Surrogate-model predictions

At the ML-estimated HSE06 level, the As_N-F_N pair in wurtzite GaN shows a binding energy with pair and constituents neutral of 0.84 eV.
At the ML-HSE06 level, substitutional Zn on the Al sublattice paired with a N interstitial in wurtzite AlN (space group P63mc) shows a binding energy of the neutral pair of 2.41 eV.
According to estimated HSE06, an interstitial K atom next to the Zn_Si substitutional defect in silicon has a binding energy evaluated at the conduction band's bottom of 1.08 eV.
At the ML-estimated HSE06 level, the 1NN complex of the Si_Ge substitutional defect with Sn on the Ge sublattice in diamond-cubic Ge shows an equilibrium binding energy at the valence band's top of 0.01 eV.
According to estimated HSE06, an extra, interstitial chromium atom paired with an extra, interstitial sodium atom in rock-salt MgO has a binding energy (positive if they attract) (Fermi level at the conduction band's bottom) of 0.48 eV.
At the ML-predicted HSE06 level, In on Hf's site next to interstitial Co in monoclinic HfO2 shows an association energy for In_Hf(-1) + Co_i(+2) → In_Hf–Co_i(+1) of 0.78 eV.
At the estimated HSE06 level, a Zr_Si substitution next to an extra, interstitial Fe atom in β-Si3N4 shows a complex binding energy, Zr_Si(-1) + Fe_i(0) → Zr_Si–Fe_i(-1) of 0.9 eV.
According to ML-predicted HSE06, N on O's site next to interstitial vanadium (V, which isn't a vacancy) in theta-Al2O3 (space group C2/m) has a binding energy of the complex (N<sub>O</sub>[0] + vanadium<sub>i</sub>[+2] -> (N<sub>O</sub>-vanadium<sub>i</sub>)[+2], isolated defects minus complex) of 0.55 eV.
At the ML-estimated HSE06 level, the nearest-neighbour configuration of a single Cu interstitial and one Cr atom in an interstitial position in alpha-quartz SiO2 (space group P3221) shows a defect-pair binding energy for Cr_i(+2) + Cu_i(+2) → Cr_i–Cu_i(+4) of -2.42 eV.
At the surrogate HSE06 level, C on Ge's site next to interstitial F in SiGe, ordered as zinc blende (the real alloy is random) shows a pair binding energy (C_Ge(0) + F_i(+1) → C_Ge–F_i(+1)) of 0.46 eV.
According to ML-estimated HSE06, a complex of boron in place of one indium atom and a bromine atom occupying an oxygen site in bixbyite In2O3 (space group Ia-3) has a pair binding energy at total charge +1 of 1.01 eV.
According to ML-predicted HSE06, the first-neighbour pair formed by the Fe_Zr substitutional defect and the Fe_Zr substitutional defect in HfZrO4 (space group Pc) (an ordered alloy) has a reaction energy gain for Fe_Zr(0) + Fe_Zr(+1) → Fe_Zr–Fe_Zr(+1) of 0.16 eV.
According to estimated HSE06, a complex of an extra, interstitial H atom and a Ni interstitial in monoclinic ZrO2 has a binding energy (positive if they attract) (Fermi level at mid-gap) of -0.06 eV.
According to ML-estimated HSE06, a complex of a Cu_i interstitial and an extra, interstitial K atom in Si2N2O (space group Cmc21) has a binding energy of the pair in charge state +3 of -1.12 eV.
At the ML-HSE06 level, a complex of substitutional As on the Hf sublattice and a V_Si vacancy in HfSiO4 (space group I41/amd) shows a neutral binding energy of 3.06 eV.
According to ML-predicted HSE06, P at an O site paired with a vacant O site in InGaZnO4 (space group P2/m) (an ordered alloy) has a E_B (neutral) of 1.38 eV.